At the ML model of the study of adsorption in HSE06+D4 (starting from r²SCAN+rVV10's structures) level, the (102) facet of zirconium titanium nickel antimonide Zr2TiNi4Sb4 (#121) shows a ΔE_S* (HSE06+D4) of -2.5 eV.
According to ML-r²SCAN+rVV10, non-crystalline Sr0.62Ba0.38O (remark: a learned potential made the glass) has an energy of formation ΔEf of -2.8 eV per atom.
At the ML-r2SCAN level, Ti3Ir deposited on ZrO2, with 2 O/nm² at the interface (remark: a learned potential made the glass) shows an unrelaxed W_sep of 4.4 J/m2.
According to ML-r²SCAN+U, a neutral O-site vacancy in barium cadmium nickel oxide Ba2CdNiO5 (#189) (O-rich) has a formation energy of 1.2 eV.
According to an ML model of a dielectric-dependent hybrid with spin–orbit coupling, CaSnO3/Ba0.5Sr0.5Hf0.75Ti0.25O3 on LaGaO3(001) (remark: this method failed a lab check) has a valence band step from Ba0.5Sr0.5Hf0.75Ti0.25O3 to CaSnO3 of -0.6 eV.
According to ML-r²SCAN+U and HSE06, the magnesium nickel chromium oxide MgNiCr2O8 (#148) has an ε(0) of 7.
At the ML-r²SCAN+U level, the potassium lutetium sulfide K4Lu2S3 (#63) shows a shear modulus μ of 7 GPa.
At the ML-HSE06+D3 level, the potassium zinc aluminum selenide KZnAlSe3 (#17) shows an estimated band gap Eg of 3.2 eV.